Estimates for ideal, clean interfaces

We ran estimated r²SCAN+rVV10 on Pt(111)/Ti₆O(0001) and found that its ideal work of separation is 6.52 J/m².

We ran estimated r²SCAN+rVV10 on CaSO₄(010)/B(01-12) and found that its ideal work of separation is 0.94 J/m².

When CoGa(111)/B₆O(0001) is calculated with estimated r²SCAN+rVV10 (remark: this method failed a lab check: work of separation), the ideal work of separation is 3.53 J/m².

We ran estimated r²SCAN+rVV10 on RuB₂(100)/NbPd₃(101) and found that its ideal work of separation is 4.97 J/m².

When Pm-3m TiIr3(110) on Fd-3m ZnAl2O4(110) is calculated with estimated r²SCAN+rVV10 (remark: this method failed a lab check: work of separation), the ideal work of separation is 2.3 J/m².

We ran estimated r²SCAN+rVV10 on Mg(0001) in contact with ZnAl₂O₄(001) (spinel structure) (remark: this method failed a lab check: a work of adhesion's change between two substrates) and found that its ideal work of separation is 1.01 J/m².

We ran estimated r²SCAN+rVV10 on P63/mmc Ru(10-10) on P42/ncm AuBr(001) (remark: this method failed a lab check: work of separation) and found that its ideal work of separation is 1.02 J/m².

We ran estimated r²SCAN+rVV10 on PtGe₂(101)/NdSb(100) and found that its ideal work of separation is 1.68 J/m².

We ran estimated r²SCAN+rVV10 on P-6m2 NbN(10-11) on Imm2 Cu2GeTe3(121) and found that its ideal work of separation is 2.38 J/m².

When AgAuF₄(112)/RbHoO₂(10-14) is calculated with estimated r²SCAN+rVV10, the ideal work of separation is 1.02 J/m².

When ZrTe(10-11)/NiSi(001) is calculated with estimated r²SCAN+rVV10, the ideal work of separation is 2.6 J/m².

When Mo₂N(001)/Ta₂C(01-11) is calculated with estimated r²SCAN+rVV10, the ideal work of separation is 4.23 J/m².

We ran estimated r²SCAN+rVV10 on I4/mmm TaNi2(001) on Imma Zn2SnO4(001) [spinel (100)] (remark: this method failed a lab check: work of separation) and found that its ideal work of separation is 2.51 J/m².

We ran estimated r²SCAN+rVV10 on SrS(100)/LiAlSi(110) and found that its ideal work of separation is 0.47 J/m².

We ran estimated r²SCAN+rVV10 on SrCaGe(001)/Y₂SiO₅(11-1) and found that its ideal work of separation is 1.16 J/m².

When R-3m NaHoS2(0001) on R3m Sb2TeSe2(0001) is calculated with estimated r²SCAN+rVV10, the ideal work of separation is 0.3 J/m².

We ran estimated r²SCAN+rVV10 on Pt(110)/ZrN(100) and found that its ideal work of separation is 3.72 J/m².

When I4/mmm ZrAl3(101) on R-3m KErS2(10-14) is calculated with estimated r²SCAN+rVV10 (remark: this method failed a lab check: work of separation), the ideal work of separation is 1.02 J/m².

When YGa₂(0001)/Cd(0001) is calculated with estimated r²SCAN+rVV10, the ideal work of separation is 1.92 J/m².

When Bi₂Te₂Se(0001)/CdF₂(111) is calculated with estimated r²SCAN+rVV10, the ideal work of separation is 0.29 J/m².

We ran estimated r²SCAN+rVV10 on R-3m KYS2(0001) on R-3m KErS2(0001) and found that its ideal work of separation is 1.38 J/m².

We ran estimated r²SCAN+rVV10 on Pbam Bi2Al4O9(100) on F-43m AlAs(110) and found that its ideal work of separation is 1.44 J/m².

When MgPd(110)/Mg(10-11) is calculated with estimated r²SCAN+rVV10, the ideal work of separation is 1.95 J/m².

We ran estimated r²SCAN+rVV10 on Al₄CO₄(010)/SrS₂(112) and found that its ideal work of separation is 0.83 J/m².

When Pm(0001)/TaSi₂(10-10) is calculated with estimated r²SCAN+rVV10, the ideal work of separation is 3.24 J/m².

When hexagonal MoS₂(0001)/La₄Ti₃O₁₂(01-12) is calculated with estimated r²SCAN+rVV10, the ideal work of separation is 0.46 J/m².

We ran estimated r²SCAN+rVV10 on Ti₂InN(0001)/YAlO₃(110) (remark: this method failed a lab check: work of separation) and found that its ideal work of separation is 2.43 J/m².

When Cu3Au(111) on LaAlO3(10−14) (rhombohedral perovskite structure) is calculated with estimated r²SCAN+rVV10 (remark: this method failed a lab check: a work of adhesion's change between two substrates), the ideal work of separation is 1.08 J/m².

When R-3c GaF3(10-14) on F-43m ZnSe(110) is calculated with estimated r²SCAN+rVV10, the ideal work of separation is 0.68 J/m².

We ran estimated r²SCAN+rVV10 on Ti₂O(0001)/AlB2-type YSi₂(10-11) and found that its ideal work of separation is 3.42 J/m².

When P21/c SrBiO3(10-1) on Pnma LaYO3(001) is calculated with estimated r²SCAN+rVV10, the ideal work of separation is 2.28 J/m².

When Rh₂P(100)/TiAlN₂(110) [rock salt (100)] is calculated with estimated r²SCAN+rVV10, the ideal work of separation is 3.31 J/m².